crystal, space group, case, method, remark, result
"BaTiO3/CaZrO3 heterojunction, strained to YLuO3 (001)", -, -, an ML model of a dielectric-dependent hybrid with spin–orbit coupling, this method failed a lab check, hole barrier from BaTiO3 into CaZrO3 0.81 eV
cubic Nb3W3C, Fd-3m, (111)-oriented surface, an ML model of the study of adsorption in HSE06 (starting from r²SCAN's structures), -, ΔE_ads(CO) at the HSE06 level -3.13 eV
cubic Mg12Zn3MnS16, I-43m, -, ML-HSEsol, -, estimated band gap E_g 3.86 eV
tetragonal BaU3AgO10, P4/mmm, -, ML-r²SCAN+U, -, rigidity modulus 52 GPa
cubic MgNpF6, Fm-3m, -, ML-r²SCAN+U, -, estimated band gap E_g 2.85 eV
monoclinic MgPdCu, P21/m, (001)-oriented surface, ML-r2SCAN, -, surface formation energy 1.26 J m⁻²
Pd dissolved in Al at 450 K, -, -, ML-r2SCAN, -, GB segregation free energy -0.39 eV
amorphous Ga21Si16Sb12As32Te19, -, -, ML-r²SCAN+D3, a learned potential made the glass, formation energy -0.11 eV atom⁻¹
Sr2TiTa2WO12, P3, -, ML-HSE06, -, static relative permittivity 17.0
"tetragonal YSi2 (001) deposited on monoclinic ScTaO4 (110), coincidence cell 2", -, -, ML-r²SCAN+rVV10 with HSE06 band edges, this method failed a lab check, n-type Schottky barrier height 1.39 eV
orthorhombic TbIr2B2, Fddd, (311)-oriented surface, ML-PBEsol, -, workfunction 4.41 eV
tetragonal K4Zn15In5Sn8, P42/n, -, ML-r2SCAN, -, E_form -0.08 eV atom⁻¹
hexagonal Ag2Si, P63/mmc, (11-20)-oriented surface, ML-PBEsol, -, workfunction 4.61 eV
triclinic Na8U3Si4O21, P-1, (02-3)-oriented surface, an ML model of the study of adsorption in HSE06+D4 (starting from r²SCAN+rVV10's structures), -, energy of adsorption of hydrogen from D4-corrected HSE06 -0.91 eV
orthorhombic ReTaB4, Pmmn, (001)-oriented surface, ML-r2SCAN, -, surface formation energy 3.07 J m⁻²
1L GeS/TaSe2 interface, -, -, ML-r²SCAN+rVV10, -, unrelaxed work of separation W_sep 0.33 J m⁻²